Estimated by a model fitted to DFT

With ML-predicted HSE06, we obtain for substitutional Ti on the Zr site next to one Fe atom in an interstitial position in monoclinic ZrO2 an energy lowering upon pairing, Ti_Zr(0) + Fe_i(+3) → Ti_Zr–Fe_i(+3) of 0.4 eV.
Calculations on a complex of the Y-on-Zr substitution and a single W atom replacing Zr at nearest-neighbour separation in HfZrO4 [Pc] (an ordered alloy) with ML-predicted HSE06 (remark: shallow levels aren't counted) yield a location of ε(-4/-5) above the valence band edge of 5.49 eV.
Calculations on the H interstitial, q = +1 in In2O3 (bixbyite) with ML-r2SCAN yield a migration energy of 0.98 eV.
With estimated HSE06, we obtain for interstitially diffusing Ta [+5] in SiC [P63mc] (4H) an energy barrier for diffusion (excluding formation) of 2.29 eV.
With estimated HSE06, we obtain for the nearest-neighbour pair of substitutional Li on the Ge site and the O monovacancy in argutite (GeO2) a binding energy (positive if they attract) (Li_Ge(-3) + v_O(+2) → Li_Ge–v_O(-1)) of 3.4 eV.
With ML-estimated HSE06, we obtain for the Cr_i-Fe_i pair in diamond cubic Si (remark: shallow levels aren't counted) a ε(+1/0) above the valence band maximum of 1.03 eV.
With ML-estimated HSE06, we obtain for Ca on Hf's site next to interstitial Fe in m-HfO2 a binding energy (positive if they attract) (between neutral defects) of 5.02 eV.
With ML-predicted HSE06, we obtain for C on O's site next to K on Si's site in α-quartz SiO2 (remark: shallow levels aren't counted) a -2/-3 thermodynamic level below the CBM of 1.69 eV.
With ML-estimated HSE06, we obtain for barium substituting for aluminum paired with interstitial nitrogen in wurtzite AlN a binding energy at E_F = the conduction band's bottom of -0.7 eV.
With ML-estimated HSE06, we obtain for Se on N's site next to interstitial F in α-GaN a pair binding energy for a Fermi level at the conduction band's bottom of 0.66 eV.
Calculations on a boron atom occupying a nitrogen site beside arsenic in place of one boron atom in cubic BN with ML-HSE06 yield a charge-conserving binding energy for As_B(0) + B_N(-2) → As_B–B_N(-2) of 2.26 eV.
Calculations on an Al_Ga substitution next to Na replacing a Ga atom in β-Ga2O3 with estimated HSE06 yield a reaction energy gain for Al_Ga(0) + Na_Ga(-2) → Al_Ga–Na_Ga(-2) of 0.03 eV.